Values estimated by a neural network for real and hypothetical materials:

crystal & symmetry & functional & result \\
\hline
Fe7I8O18Sb10 & P-1, No. 2 & ML-r2SCAN+U+rVV10 & electron effective mass m* 2.0 m0 \\
Tl3Zn2Bi3Pd24 & P4/mmm & ML-r²SCAN & ΔEf -0.2 eV/atom \\